Neural-network predictions for possibly hypothetical materials.

crystal; symmetry; functional; ΔE to next VB (same spin) [eV]
Ce2Cs2S5; No. 74; ML-r2SCAN+rVV10; 0.02